Please note that all values here are machine-learned estimates of the indicated method's results, not actual calculations or measurements. Some random noise has been added.

Estimated binding energy (positive if they attract) (between neutral defects) for the Si_As–Cuᵢ pair in B3 aluminium arsenide (estimated HSE): 2.1 eV.
For the sequential binding energy (energy with which the preformed neutral cluster holds one further neutral interstitial) for diamond-cubic Ge (Fd-3m) containing interstitial Nb attached to the Zn4V complex, the estimated HSE value is 2.4 eV.
Going by estimated r²SCAN, the segregation energy per dopant atom for an extra Au atom between lattice sites at the interface of Si(110) with an overlayer of Nb₃Rh (remark: an idealized interface) should be -2.1 eV.
If estimated r²SCAN is used for interstitial Nb in the interfacial region of Ru/SiGe(001) (remark: an idealized interface), the resulting segregation energy (minimum dopant energy over interface sites minus its energy within the semiconductor) is -2.71 eV.
The estimated HSE value of the association energy (positive means attraction) for neutral pair from neutral constituents for Co on Al's site next to interstitial Cl in wurtzite AlN (P63mc) is 2.7 eV.
For the Cu(111)/LaScO₃(100) (orthorhombic perovskite type) stack with 4.4e14 Cr atoms per square centimetre between the layers (remark: this method failed a lab check: a work of adhesion's change between two substrates), the work of separation (relaxed, with the impurity staying on whichever surface gives the lower energy) expected from estimated r2SCAN+rVV10 is 1.2 J/m2.
